Machine-learning estimates, not calculations

- cuprite Cu2O, substitutional As on the Cu site paired with Zr occupying one Cu site at nearest-neighbour distance: estimated HSE06 defect-pair binding energy for As_Cu(+1) + Zr_Cu(+1) → As_Cu–Zr_Cu(+2) -0.24 eV
- litharge-type SnO, interstitial H atom adjacent to Cl at an interstitial site: surrogate HSE06 binding energy of the complex formed via Cl_i(-1) + H_i(+1) → Cl_i–H_i(0) 0.79 eV
- bulk 2H-WSe2, nearest-neighbor pair of an O atom at an interstitial site and Ta replacing a W atom: ML-HSE06 binding energy (positive if they attract) (Ta_W(-1) + O_i(0) → Ta_W–O_i(-1)) 0.22 eV
- alpha-Ge, 1NN complex of the Bi-on-Ge substitution with the Zn_Ge substitutional defect: ML-HSE06 binding energy of the neutral pair 1.55 eV
- cubic Sc2O3 (Ia-3), nearest-neighbour configuration of one La atom in place of a host Sc atom and the Al_Sc substitutional defect: ML-estimated HSE06 energy lowering upon pairing, Al_Sc(0) + La_Sc(0) → Al_Sc–La_Sc(0) 0.39 eV
- silicon, Se_Si-Fe_i complex: ML-HSE06 binding energy for E_F pinned at the valence band's top -0.38 eV
- monoclinic ZrO2 (P21/c), As on O's site next to N on O's site: ML-predicted HSE06 complex binding energy, As_O(+1) + N_O(-1) → As_O–N_O(0) 1.31 eV
- HfZrO4 (Pc), Ag substituting for Zr paired with an In_Hf substitution, an ordered alloy: ML-predicted HSE06 binding energy of the -2 complex 0.19 eV
- tetragonal SrTiO3, single Ni interstitial and La occupying one Sr site on neighbouring sites: surrogate HSE06 binding energy (positive if they attract) (Fermi level at the conduction band's bottom) -0.03 eV
- quartz (SiO2) (P3221), Ge on the Si sublattice directly beside Ag on the Si sublattice: ML-HSE06 binding energy (positive if they attract) (between neutral defects) 0.28 eV
- hexagonal La2O3 (P-3m1), first-neighbour pair formed by one Ti atom in place of a host La atom and the P-on-O substitution: ML-predicted HSE06 energy lowering upon pairing, P_O(-1) + Ti_La(-1) → P_O–Ti_La(-2) 0.72 eV
- monoclinic HfO2, single Mn interstitial paired with the Y_Hf substitutional defect at nearest-neighbour distance: surrogate HSE06 binding energy of the pair in charge state 0 0.45 eV